AgCrZrSe4 [Imma] by ML-r2SCAN meta-GGA (remark: without LO-TO splitting) => highest-frequency Γ mode without LO–TO splitting 270 1/cm